{"compound": "Cs3CdO2(NO3)", "space_group": "P-1", "system": "(100) surface, from the bulk band edges", "method": "ML-hybrid DFT (HSE06)", "ionization energy [eV]": 4.03}
{"compound": "amorphous La0.63P0.29Sr0.08O1.75", "method": "ML-r2SCAN with HSE06's shift", "remark": "a learned potential made the glass; this method failed a lab check", "estimated Tauc gap [eV]": 5.70}
{"compound": "amorphous Fe77Hf10Ni13", "method": "ML-DFT (r2SCAN)", "remark": "a learned potential made the glass; the modulus is about 15% above a fully relaxed glass's", "Young's modulus [GPa]": 138}
{"compound": "Pb2La(107)", "space_group": "I4/mmm, #139", "method": "ML-RPBE", "adsorption energy of N by RPBE [eV]": -0.30}
{"compound": "GaAs0.0625P0.375Sb0.5625/GaAs, pseudomorphic on MgS0.625Se0.375(110)", "method": "ML-HSE06 + spin-orbit coupling", "remark": "this method failed a lab check", "electron barrier from the first layer into the second [eV]": -0.44}
{"compound": "amorphous Si–C–N–H (57 at.% Si, 7 at.% C, 25 at.% N and 11 at.% H, 2.353 g/cc)", "method": "ML-r2SCAN+rVV10", "remark": "a learned potential made the glass", "formation energy [eV/atom]": -0.30}
{"compound": "Mo2C/AlN(000-1) Schottky junction", "method": "ML-r2SCAN with HSE06 band edges", "remark": "this method failed a lab check", "electron barrier [eV]": 2.93}
{"compound": "Rb4V7As3S9", "space_group": "P63/mmc", "method": "ML-DFT (r2SCAN)", "shear modulus [GPa]": 27.6}
{"compound": "Co2Sc4N", "space_group": "Fd-3m, #227", "system": "Co and Sc on each other's sites, charge: 0", "method": "ML-DFT (r2SCAN)", "energy to exchange two nearby atoms [eV]": 2.45}
{"compound": "MgCdIn2", "space_group": "F-43m", "system": "(110) surface", "method": "ML-r2SCAN+rVV10", "work function [eV]": 4.01}
{"compound": "fcc Ag", "system": "dilute Ge solute", "method": "ML-DFT (r2SCAN)", "heat of solution from its element [eV]": 0.46}
{"compound": "V2LaSrC3", "space_group": "P3, #143", "method": "ML-DFT (r2SCAN)", "plasma frequency [eV]": 2.09}
{"compound": "Ba2Mg(LaO3)2", "space_group": "R-3m", "system": "O vacancy", "method": "ML-DD-RSH-CAM", "remark": "further charges may be stable", "transition level above valence band (0/-1) [eV]": 5.31}
{"compound": "InCdSbTe", "space_group": "R3m, #160", "method": "ML-DFT (r2SCAN)", "electronic permittivity by r2SCAN": 11.0}
{"compound": "CaMgPt6", "space_group": "Fm-3m", "system": "(110) surface", "method": "ML-DFT (r2SCAN)", "surface energy [J/m²]": 1.57}
{"compound": "amorphous As21Ge6Sc30Se14Te29", "method": "ML-r2SCAN+D3", "remark": "a learned potential made the glass", "estimated gap without tail states [eV]": 1.66}